Approximate values: calculated results with some random noise added.

Applied to hexagonal MoS₂(0001) covered by Ba₃V₂O₈(0001), approximate r2SCAN+rVV10 with HSE06 band edges gives the conduction band discontinuity ΔEc (positive if higher in Ba₃V₂O₈) as 4.36 eV.
Q: What is the approximate r2SCAN energy required to form a vacancy for W-vacancy-assisted migration of W-site Au in bcc W (#229)? A: 3.79 eV.
At the approximate r2SCAN+rVV10 with HSE06 band edges level, the valence band discontinuity ΔEv (positive if higher in BaNiO₃) for HgCdTe₂(100) [zincblende (110)] covered by BaNiO₃(112̄0) is about -1.86 eV.
Result for monolayer WS₂ stacked on monolayer MgPSe₃, approximate r2SCAN+rVV10 with HSE06 band edges level, conduction band discontinuity ΔEc (positive if higher in WS₂): about 0.23 eV.
Approximate r2SCAN+rVV10 predicts the ideal work of separation (unrelaxed) for 1L-PdS₂ supported on Ti(0001) (remark: the sheet didn't stay whole) to be 6.9 J/m².
For a system consisting of a pair made of a substitutional F impurity at the O site and a substitutional C impurity at the O site in ordered Hf₀.₅Zr₀.₅O₂ (#7, long-range-ordered alloy), the approximate r2SCAN metastable (+1/0) donor level above the valence band is 1.9 eV.
The short answer is that the approximate PBE0 (0/-1) acceptor level above the valence band for a pair made of the O self-interstitial and a substitutional P impurity at the Si site in alpha-quartz O₂Si (#154) is about 3.6 eV.
Result for Pd(111) on Li2CO3(001) (zabuyelite structure) (remark: this method failed a lab check: a work of adhesion's change between two substrates), approximate r2SCAN+rVV10 level, work of separation: 0.5 J/m².
The short answer is that the approximate HSE06 pair binding energy for neutral pair from neutral constituents (energy released on pairing) for Cd on Ga's site next to Mg on Ga's site in wurtzite GaN (P63mc) is 0.32 eV.
For N on P's site next to a vacancy of Ga in zinc-blende GaP (F-43m) (remark: N_P–v_Ga can rearrange into a lower defect; v_Ga can rearrange into a lower defect), the approximate HSE06 pair binding energy for neutral pair from neutral constituents (energy released on pairing) is about -0.31 eV.
Approximate HSE06+SOC predicts the conduction band discontinuity ΔEc (positive if higher in Si₀.₆₂₅Ge₀.₃₇₅) for the Si/Ge₀.₃₇₅Si₀.₆₂₅ heterojunction on Si(001) to be about 0.2 eV.
For As for Ge in the film (site 3, with 1 Ti and 3 Ge as neighbours) at a contact of amorphous Ti0.50(Si,Ge)0.50 on Si0.5Ge0.5, sample 11, approximate HSE06 (Ansatz, unrelaxed) gives the electron injection barrier shift as about 0.0 eV.
When a pair made of a substitutional Ta impurity at the Hf site and a substitutional Al impurity at the Hf site in ordered Hf₀.₅Zr₀.₅O₂ (#7, long-range-ordered alloy) (remark: some electrons of Al_Hf–Ta_Hf(-4) may be the host's own; Al_Hf–Ta_Hf(-4) may not be converged; some electrons of Al_Hf–Ta_Hf(-5) may be the host's own; Al_Hf–Ta_Hf(-5) may not be converged) is treated with approximate HSE06, the (-4/-5) transition level above the valence band is about 4.9 eV.
Density functional theory with approximate r2SCAN+rVV10 with HSE06 band edges puts the valence band discontinuity ΔEv (positive if higher in Y₂GeO₅) for Si(110) covered by Y₂GeO₅(201̄) at about -4.22 eV.
For a pair made of a substitutional N impurity at the O site and a substitutional Mg impurity at the Al site in alpha-Al₂O₃ (#167), the (+2/+1) double donor level above the valence band expected from approximate HSE06 is 1.11 eV.
Evaluating the pair binding energy for neutral pair from neutral constituents (energy released on pairing) for a pair made of a substitutional Zn impurity at the Ga site and a substitutional Sc impurity at the Ga site in wurtzite GaN (#186) with approximate HSE06 gives about 0.59 eV.
We consider a pair made of a substitutional Se impurity at the As site and a substitutional Cu impurity at the Ga site in cubic AsGa, for which the approximate HSE06 pair binding energy for Cu_Ga⁻² + Se_As⁺¹ -> (Cu_Ga-Se_As)⁻¹ (energy released on pairing) is 1.11 eV.
